{"compound": "Ti₂AgF₁₂ in bilayer form", "method": "ML-r²SCAN+rVV10", "remark": "this method failed a lab check", "work of separation [J/m²]": 0.293}